Output of a DFT surrogate for materials that may not exist

[ML-r2SCAN] tetragonal V-Sc-Au compound VScAu2 in P4/mmm: solar absorptance α_s (opaque) = 44.3 %
[ML-r2SCAN] Rh3NiSn4 in Pm: solar absorptance α_s (opaque) = 43.1 %
[ML-r2SCAN] monoclinic La2Pd3Si2 (lanthanum palladium silicide) in C2/m: solar absorptance α_s (opaque) = 46.5 %
[ML-r2SCAN] trigonal La12Nb2P3S6N6 in P3m1: solar absorptance α_s (opaque) = 67.4 %
[ML-r2SCAN] tetragonal Nb2TiInC (niobium titanium indium carbide) in P4/mmm: solar absorptance α_s (opaque) = 47.5 %
[ML-r2SCAN] hexagonal Sr3Hf3Rh9Si2 (strontium hafnium rhodium silicide) in P-62m: solar absorptance α_s (opaque) = 45.4 %
[ML-r2SCAN] triclinic Ca-Ag-Ni compound CaAg2Ni6 in P1: solar absorptance α_s (opaque) = 35.4 %
[ML-r2SCAN] orthorhombic MnGe (manganese germanide) in Pnma: solar absorptance α_s (opaque) = 45.9 %